K2Mo2O7 (Cmce) | ML-r2SCAN, quasi-harmonic to first order | r2SCAN-calculated average linear thermal expansivity at room temperature 21.4 ×10⁻⁶ K⁻¹
ZrNi5Sb (P4/mmm) | ML-r2SCAN+rVV10, quasi-harmonic to first order | r2SCAN-calculated average linear thermal expansivity at room temperature 11.6 ×10⁻⁶ K⁻¹
orthorhombic La₂GaTe (Cmcm, orthorhombic) | ML-r2SCAN+rVV10, quasi-harmonic to first order | r2SCAN-calculated average linear thermal expansivity at room temperature 11.3 ×10⁻⁶ K⁻¹
orthorhombic Ga₂Tl (Pnma, orthorhombic) | ML-r2SCAN, quasi-harmonic to first order | r2SCAN-calculated average linear thermal expansivity at room temperature 25.8 ×10⁻⁶ K⁻¹
orthorhombic Ti₂NbZn (Cmcm, orthorhombic) | ML-r2SCAN, quasi-harmonic to first order | r2SCAN-calculated average linear thermal expansivity at room temperature 8.8 ×10⁻⁶ K⁻¹
tetragonal In₃Pt (I4/mmm, tetragonal) | ML-DFT-r2SCAN | average linear thermal expansivity at room temperature 17.6 ×10⁻⁶ K⁻¹
NiP2 (C2/c) | ML-DFT-r2SCAN | average linear thermal expansivity at room temperature 6.0 ×10⁻⁶ K⁻¹
Sm2Cr2Bi2Mo3Cl2O20 (C2/m) | ML-DFT-r2SCAN | average linear thermal expansivity at room temperature 10.1 ×10⁻⁶ K⁻¹
orthorhombic Hf₉Co₂SiGe₂N (Cmcm, orthorhombic) | ML-DFT-r2SCAN | average linear thermal expansivity at room temperature 8.0 ×10⁻⁶ K⁻¹
monoclinic Li₃Ni₃Te₈S₄ (C2/m, monoclinic) | ML-r2SCAN+rVV10, quasi-harmonic to first order | r2SCAN-calculated average linear thermal expansivity at room temperature 17.9 ×10⁻⁶ K⁻¹
orthorhombic Cs₂EuWO₄(VO₄) (Ibca, orthorhombic) | ML-r2SCAN, quasi-harmonic to first order | r2SCAN-calculated average linear thermal expansivity at room temperature 11.0 ×10⁻⁶ K⁻¹
rhombohedral Sc₂Ta (R3̄m, rhombohedral) | ML-r2SCAN, quasi-harmonic to first order | r2SCAN-calculated average linear thermal expansivity at room temperature 8.3 ×10⁻⁶ K⁻¹
Sc5In5Ni2Ag3Sn5 (P3m1) | ML-DFT-r2SCAN | average linear thermal expansivity at room temperature 13.6 ×10⁻⁶ K⁻¹
orthorhombic CaCuZr₂O₆ (Cmmm, orthorhombic) | ML-r2SCAN, quasi-harmonic to first order | r2SCAN-calculated average linear thermal expansivity at room temperature 8.3 ×10⁻⁶ K⁻¹
cubic Ca₃₁ZnO₃₂ (Pm3̄m, cubic) | ML-DFT-r2SCAN | average linear thermal expansivity at room temperature 12.2 ×10⁻⁶ K⁻¹
tetragonal Nb₄NiSi (I422, tetragonal) | ML-r2SCAN, quasi-harmonic to first order | r2SCAN-calculated average linear thermal expansivity at room temperature 6.7 ×10⁻⁶ K⁻¹
cubic Ti₂Co (Fd3̄m, cubic) | ML-r2SCAN, quasi-harmonic to first order | r2SCAN-calculated average linear thermal expansivity at room temperature 7.8 ×10⁻⁶ K⁻¹
cubic Y₃InO (Pm3̄m, cubic) | ML-r2SCAN+rVV10, quasi-harmonic to first order | r2SCAN-calculated average linear thermal expansivity at room temperature 11.0 ×10⁻⁶ K⁻¹
rhombohedral CdTe (R3m, rhombohedral) | ML-DFT-r2SCAN | average linear thermal expansivity at room temperature 4.9 ×10⁻⁶ K⁻¹
monoclinic Ba₈In₂Co₂Ge₃ (C2/m, monoclinic) | ML-DFT-r2SCAN | average linear thermal expansivity at room temperature 17.2 ×10⁻⁶ K⁻¹
hexagonal Co₃Pd (P6̄m2, hexagonal) | ML-DFT-r2SCAN | average linear thermal expansivity at room temperature 13.6 ×10⁻⁶ K⁻¹
Zr2TaB6 (I-42m) | ML-DFT-r2SCAN | average linear thermal expansivity at room temperature 5.4 ×10⁻⁶ K⁻¹
triclinic ordered Cd₀.₁₂₅Zn₀.₈₇₅S (P1̄, triclinic) | ML-DFT-r2SCAN | average linear thermal expansivity at room temperature 7.2 ×10⁻⁶ K⁻¹
Ca2SeTe (P3m1) | ML-DFT-r2SCAN | average linear thermal expansivity at room temperature 10.5 ×10⁻⁶ K⁻¹